Estimates, from a fitted model

For each compound: ML-estimated Debye temperature [K]; ML-estimated modulus of rigidity [GPa]; ML-estimated coefficient of thermal conductivity [W/(m K)]; ML-estimated bulk modulus [GPa]; ML-estimated formation enthalpy [eV/atom]
Ir0.837Cd0.093Se2, 245 47 3.4 117 -0.43
BaEu2P2Sb2Zn3, 232 29 1.4 46.3 -0.93
MgCo3N, 461 80 15 172 -0.23
CeTmZn, 171 21 7.9 42.3 -0.25
Co3Pb2S2, 228 35 1.5 78 -0.27
AgRbTe3Zr, 145 14 0.53 26.6 -0.91
Cr0.88Ru0.12, 537 110 15 199 0.06
Bi4Ir7P3 (P6_3/m, no. 176), 221 60 12 175 -0.24
IrSi3Sm, 380 69 20 135 -0.82
Ba3La2SnSe8, 199 21 0.56 40.5 -1.94
Sm0.7Sc0.3SiRh, 325 55 10 125 -1.05
O7Sr3Te2, 280 25 1.6 46.6 -2.34
Fe2S4Sn, 304 28 2.1 59 -0.51
Ti2AlN0.99Pd0.01, 726 110 31 173 -1.19
Re0.53Mo0.47, 375 130 31 306 0.01
Pb1.75Bi0.25Pd, 157 21 14 76 -0.27
Zr3Pb (Pm-3n), 200 39 10 98 -0.38
HgBi4Se7, 161 18 0.64 46.4 -0.31
AsSeTi, 388 66 3.1 98 -0.95
Mg0.7Nb0.3Fe2, 409 61 12 130 -0.02
Ni2SnTb, 285 41 12 111 -0.58
HgInMoSe3, 158 17 0.9 36.9 -0.50
NaP5, 272 12 2.8 19.9 -0.21
Au2PbSc2 (P4/mbm, no. 127), 216 39 19 99 -0.71
Cd2.92In0.08As2 (I4_1/acd, no. 142), 185 20 1.3 55 -0.11
ErIn5V3Co, 293 54 4.3 102 -0.20
PdY, 244 31 48 92 -0.86
Ca8In4N5S3, 366 42 2.8 67 -1.18
In3Fe5O12 (Ia-3d), 504 66 7.8 176 -1.76
CaRbSb, 180 11 1.7 21.9 -0.92
Ta0.78W0.22Se2, 203 29 3.7 50 -0.81
Na2Hf0.98Zr0.02H6O6 (R-3, no. 148), 390 23 2.0 37.1 -1.79